Surrogate-model predictions

Formula; Method; Remark; Work of separation W_sep [J/m2]
cubic TbHg(100) on a cubic LaTe(100) substrate; ML-estimated r2SCAN+rVV10; -; 1.5
monoclinic TaTe2(20-1) on a monoclinic MoO2(010) substrate; ML-estimated r2SCAN+rVV10; -; 0.38
I4/mmm Ba3In2O6(001) on P63mc BeO(10-10); ML-estimated r2SCAN+rVV10; -; 1.62
interface between CuAu(101) and PtCoO2(11−20) (delafossite type); ML-estimated r2SCAN+rVV10; this method has passed no lab check, and failed one on pairs that react; 1.95
tetragonal SmSF(001) on an orthorhombic Bi2S3(100) substrate; ML-estimated r2SCAN+rVV10; -; 0.42
orthorhombic YSi(111) on a cubic Fe(111) substrate; ML-estimated r2SCAN+rVV10; -; 3.14
P-6m2 TaN(10-10) on I4/mmm MoSi2(101); ML-estimated r2SCAN+rVV10; -; 2.28
P63/mmc PtSb(10-11) on R-3m KPrTe2(0001); ML-estimated r2SCAN+rVV10; this method failed a lab check: work of separation; 0.48
hexagonal MoP(10-10) on a cubic C(110) substrate; ML-estimated r2SCAN+rVV10; this method failed a lab check: work of separation; 2.95
cubic KCl(110) on a rhombohedral KYS2(10-14) substrate; ML-estimated r2SCAN+rVV10; -; 0.36
P6/mmm HfB2(0001) on F-43m AlP(110); ML-estimated r2SCAN+rVV10; this method failed a lab check: work of separation; 3.1
tetragonal Y2BiO2(103) on an orthorhombic Nb2C(201) substrate; ML-estimated r2SCAN+rVV10; -; 2.16